A fitted model's guesses for possibly hypothetical materials.

Crystal & Method & Energy per unit interface area [J/m2] \\
\hline
SiGe(110)/C$_{49}$-TiSi$_{2}$ interface & ML-r2SCAN & 1.39 \\
YIr on GaAs(001) & ML-r2SCAN & -0.24 \\
diamond(111)/Ta$_{5}$Si$_{3}$ interface & ML-r2SCAN & 3.67 \\
N-terminated diamond(110)/ZrNi interface & ML-r2SCAN & 4.45 \\
AlGaN$_{2}$(0001)/PdCoO$_{2}$ interface & ML-r2SCAN & -2.40 \\
GaN(0001)/Hf$_{4}$CuSi$_{4}$ interface & ML-r2SCAN & 0.11 \\
CdSe(10-10)/YAs interface & ML-r2SCAN & -0.41 \\
Co on 6H-SiC(000-1) & ML-r2SCAN & 2.51 \\